ML-r2SCAN gives Pt2NbSn(111) surface (Fm-3m, no. 225) a mean in-plane tensile surface stress of 3.0 N/m.
ML-r2SCAN gives Ta3Si(100) surface (P4_2/n, no. 86) a mean in-plane tensile surface stress of 2.0 N/m.
ML-r²SCAN+rVV10 predicts that the (010) surface of K2GeAs2 (Ibam) has a mean in-plane tensile surface stress of 0.3 N/m.
ML-r2SCAN gives Sn2Pd(001) surface (Fddd, no. 70) a mean in-plane tensile surface stress of 0.7 N/m.